Within ML-r²SCAN+rVV10 with HSE06 band edges, a CdCN2(11-20)/Si(110) junction is found to have a valence offset (film less substrate) of -1.60 eV.
a SrCO3(100)/Ba2MgWO6(111) junction was studied in ML-r²SCAN+rVV10 with HSE06 band edges, where its valence offset (film less substrate) equals -1.02 eV.
a cubic ZrO2(110)/AgInS2(101) junction was studied in ML-r²SCAN+rVV10 with HSE06 band edges, where its valence offset (film less substrate) equals -2.06 eV.
Within ML-r²SCAN+rVV10 with HSE06 band edges, Cmc21 Al4CO4(110) on P63/mmc Li3P(0001) is found to have a valence offset (film less substrate) of -2.56 eV.
a CdSnP2(100)/BaSnO3(110) junction was studied in ML-r²SCAN+rVV10 with HSE06 band edges, where its valence offset (film less substrate) equals 2.51 eV.
a RbCl(100)/Cu2CdSiTe4(110) junction was studied in ML-r²SCAN+rVV10 with HSE06 band edges, where its valence offset (film less substrate) equals -2.86 eV.
Within ML-r²SCAN+rVV10 with HSE06 band edges, a Ca3PN(100)/InSb(100) junction is found to have a valence offset (film less substrate) of -0.04 eV.
a ThOS(001)/NaBr(100) junction was studied in ML-r²SCAN+rVV10 with HSE06 band edges, where its valence offset (film less substrate) equals 0.95 eV.
Within ML-r²SCAN+rVV10 with HSE06 band edges, R-3m KLaO2(0001) on Fd-3m Ge(100) is found to have a valence offset (film less substrate) of -0.97 eV.
Within ML-r²SCAN+rVV10 with HSE06 band edges, a SrIn2O4(100)/LiRhO2(10-14) junction is found to have a valence offset (film less substrate) of -1.78 eV.
Within ML-r²SCAN+rVV10 with HSE06 band edges, a TmNiSb(110)/InAs(110) junction (remark: 4f levels left out) is found to have a valence offset (film less substrate) of 0.77 eV.
Within ML-r²SCAN+rVV10 with HSE06 band edges, a Te2O5(001)/cubic HfO2(110) junction is found to have a valence offset (film less substrate) of -0.81 eV.
a SrNiF6(10-10)/FeP2(001) junction was studied in ML-r²SCAN+rVV10 with HSE06 band edges, where its valence offset (film less substrate) equals -2.54 eV.
an AgGaS2(101)/Ba3P14(10-1) junction was studied in ML-r²SCAN+rVV10 with HSE06 band edges, where its valence offset (film less substrate) equals -0.05 eV.
P-3m1 Mg3Sb2(0001) on I-42d CuInSe2(101) was studied in ML-r²SCAN+rVV10 with HSE06 band edges, where its valence offset (film less substrate) equals 0.72 eV.
Within ML-r²SCAN+rVV10 with HSE06 band edges, a Ca4Sb2O(001)/SiS2(100) junction is found to have a valence offset (film less substrate) of 3.34 eV.